In2LaRu4Zn [R-3m, rhombohedral]
functional: ML-r²SCAN
plasma frequency along the direction where it is highest: 4.09 eV

Sr3Th5VZn2Pb4 [R3m]
functional: ML-r²SCAN
universal elastic anisotropy index: 0.37

CaF6Re [R-3m, rhombohedral]
functional: ML-r²SCAN shifted to the HSE06 gap
optical birefringence (λ → ∞): 0.0188

Al2CoLaMg [P4/mmm, tetragonal], neutral V_Co center, Co-rich
functional: ML-r²SCAN
unrelaxed formation energy E_f: 1.71 eV

Mg2SrZn3 [Cmcm, orthorhombic]
functional: ML-r²SCAN
width of the hyperbolic frequency range: 0.000 eV

LiS2ScSeSr [Cmcm, orthorhombic]
functional: ML-r²SCAN
hydrostatic pressure coefficient of the energy gap: -27 meV/GPa

Ba4In2Se5Te2 [P4/mbm, tetragonal], Yb_Ba center, at the allowed chemical potentials that minimize its formation energy
functional: ML-r²SCAN+rVV10 with HSE06 band edges
remark: further charges may be stable
defect formation energy at the valence band maximum (q = +1): -0.06 eV

C9Ga11Hf2Sc2 [Cm, monoclinic]
functional: ML-r²SCAN
solar-weighted absorptance of an optically thick sample: 57.1 %

Ni6RuGa5 [Cmmm]
functional: ML-r²SCAN
reflection dip wavelength λ_dip: 448 nm

GaSiTe3 [C2/m, monoclinic]
functional: ML-r²SCAN + SOC
valence-band linear Rashba/Dresselhaus spin-splitting coefficient: 0.0000 eV Å

GeHf4Ni7Sb4 [Pmmm, orthorhombic]
functional: ML-r²SCAN
reflectance (λ = 450 nm): 45.6 %

B6Co20Mg3 [Fm-3m, cubic]
functional: ML-r²SCAN
maximum local moment m_max: 1.83 μB

AlHgS7Y3 [P63, hexagonal]
functional: ML-r²SCAN and HSE06
highest longitudinal piezoelectric charge constant d: 12.6 pC/N

BeO2Sr [P4/mmm, tetragonal]
functional: ML-r²SCAN+U and HSE06
combined IR intensity of all vibrational modes: 2978 km/mol

ErGeIr [Pnma, orthorhombic]
functional: ML-r²SCAN
remark: 4f moments left out
energy gain of the FM state over the most stable alternative spin configuration: 0 meV per magnetic atom

BaCu [Pmma, orthorhombic]
functional: ML-r²SCAN
reflectance (λ = 650 nm): 59.5 %

AlHfPt4 [P42mc, tetragonal]
functional: ML-r²SCAN
volume-normalized absorption cross section of a small nanosphere in water (700–1350 nm): 5.07 μm²/μm³

AgKMgO2 [P2/c, monoclinic]
functional: ML-r²SCAN+rVV10
splitting of the top two valence bands: 0.210 eV

ordered In0.5Ga0.25Al0.25Te [C2, monoclinic]
functional: ML-r²SCAN+rVV10 shifted to the HSE06 gap
estimated absorption onset energy minus bandgap: 0.367 eV

Ca2In4Pd3Pt [P-4m2, tetragonal]
functional: ML-r²SCAN
unscreened free-carrier plasma energy ħω_p: 4.88 eV

Ga3Sc5Sr4V24Zn2 [P1, triclinic]
functional: ML-r²SCAN
Fermi-level spin polarization: 0 %

Sr2CrGeO6 [C2/m]
functional: ML-r²SCAN+U
ρ_calc: 5.84 g cm⁻³

Br48Ni2Zr25 [R3m, rhombohedral]
functional: ML-r²SCAN + SOC
spin splitting ΔCB: 0.4 meV

InNY4Zn [Cmcm, orthorhombic]
functional: ML-r²SCAN
minimum plasma frequency: 0.81 eV

KLa6LiRb4Se12 [Cm, monoclinic]
functional: ML-r²SCAN shifted to the HSE06 gap
long-wavelength refractive index: 2.26

Co2Ge4Sc3 [C2/m, monoclinic]
functional: ML-r²SCAN
√⟨v_F²⟩: 2.50 ×10⁵ m/s

La3Rh7Mg2 [R-3m], neutral Mg vacancy, Mg-rich
functional: ML-r²SCAN
unrelaxed formation energy E_f: 2.42 eV

CeCs3F13NiW [Fm-3m, cubic]
functional: ML-r²SCAN+U
saturation magnetic polarisation Js: 0.061 T

Sc2PdAl8 [P4/mmm]
functional: ML-r²SCAN
elastic stiffness constant C44: 69.3 GPa

Ga7LaRh7S16V [P4/mmm, tetragonal]
functional: ML-r²SCAN
Weiss temperature: -1 K

CoO6SbV [P-31c, trigonal], absolute temperature 300 K
functional: ML-r²SCAN+U
heat-carrier mean free path (median): 30.6 nm

Ca26Cu12La3Ni12 [P4/mcc, tetragonal]
functional: ML-r²SCAN
interband imaginary permittivity ε″ at 2 eV: 12.2